Neural-network predictions for possibly hypothetical materials (not simulated directly):

We ran ML-r2SCAN+rVV10 on amorphous Si95Al5 oxynitride with 28% N (remark: a learned potential made the glass) and found that its formation energy is -2.3 eV/atom.
We ran ML-r2SCAN+rVV10 on melt-quenched amorphous (SnO<sub>2</sub>)<sub>0.484</sub>(SiO<sub>2</sub>)<sub>0.344</sub>(In<sub>2</sub>O<sub>3</sub>)<sub>0.075</sub>(MgO)<sub>0.097</sub> (remark: a learned potential made the glass) and found that its formation energy is -2.2 eV/atom.
We ran ML-r2SCAN+rVV10 on melt-quenched amorphous (SiO<sub>2</sub>)<sub>0.508</sub>(TiO<sub>2</sub>)<sub>0.249</sub>(Al<sub>2</sub>O<sub>3</sub>)<sub>0.081</sub>(ZrO<sub>2</sub>)<sub>0.162</sub> (remark: a learned potential made the glass) and found that its formation energy is -3.1 eV/atom.
When a-Cu<sub>56</sub>Nb<sub>15</sub>Si<sub>29</sub> (at.%) is calculated with ML-DFT (r2SCAN) (remark: a learned potential made the glass), the formation energy is -0.1 eV/atom.
We ran ML-r2SCAN+rVV10 on melt-quenched amorphous SnO<sub>2</sub>–HfO<sub>2</sub>–GeO<sub>2</sub> (61 mol% SnO<sub>2</sub>, 27 mol% HfO<sub>2</sub>, 12 mol% GeO<sub>2</sub>) (remark: a learned potential made the glass) and found that its formation energy is -2.2 eV/atom.
When amorphous Ge28Sb8Se64 is calculated with ML-r2SCAN+rVV10 (remark: a learned potential made the glass), the formation energy is -0.2 eV/atom.
We ran ML-r2SCAN+rVV10 on amorphous Ge50Ta42Se8 (remark: a learned potential made the glass) and found that its formation energy is -0.1 eV/atom.
When melt-quenched amorphous (Nb<sub>2</sub>O<sub>5</sub>)<sub>0.492</sub>(ZrO<sub>2</sub>)<sub>0.361</sub>(Bi<sub>2</sub>O<sub>3</sub>)<sub>0.148</sub> is calculated with ML-r2SCAN+rVV10 (remark: a learned potential made the glass), the formation energy is -2.8 eV/atom.
When melt-quenched amorphous Ni<sub>5</sub>O<sub>95</sub> (at.%, 2.896 g/cm3) is calculated with ML-r2SCAN+rVV10 (remark: a learned potential made the glass), the formation energy is -0.3 eV/atom.
When melt-quenched amorphous (HfO<sub>2</sub>)<sub>0.87</sub>(Sc<sub>2</sub>O<sub>3</sub>)<sub>0.087</sub>(MgO)<sub>0.043</sub> is calculated with ML-r2SCAN+rVV10 (remark: a learned potential made the glass), the formation energy is -3.7 eV/atom.
We ran ML-r2SCAN+rVV10 on melt-quenched amorphous (HfO<sub>2</sub>)<sub>0.773</sub>(Al<sub>2</sub>O<sub>3</sub>)<sub>0.105</sub>(SnO<sub>2</sub>)<sub>0.122</sub> (remark: a learned potential made the glass) and found that its formation energy is -3.4 eV/atom.
When amorphous Zr57Ga43 oxide is calculated with ML-r2SCAN+rVV10 (remark: a learned potential made the glass), the formation energy is -3.0 eV/atom.
We ran ML-r2SCAN+rVV10 on melt-quenched amorphous Ge<sub>42</sub>Sb<sub>6</sub>Te<sub>19</sub>Se<sub>33</sub> (at.%) (remark: a learned potential made the glass) and found that its formation energy is -0.1 eV/atom.
When amorphous B59Ti41 oxide is calculated with ML-r2SCAN+rVV10 (remark: a learned potential made the glass), the formation energy is -2.8 eV/atom.
When melt-quenched amorphous SnO<sub>2</sub>–GeO<sub>2</sub> (68 mol% SnO<sub>2</sub>, 32 mol% GeO<sub>2</sub>) is calculated with ML-r2SCAN+rVV10 (remark: a learned potential made the glass), the formation energy is -1.7 eV/atom.
When melt-quenched amorphous (Al<sub>2</sub>O<sub>3</sub>)<sub>0.389</sub>(MgO)<sub>0.417</sub>(SiO<sub>2</sub>)<sub>0.194</sub> is calculated with ML-r2SCAN+rVV10 (remark: a learned potential made the glass), the formation energy is -3.1 eV/atom.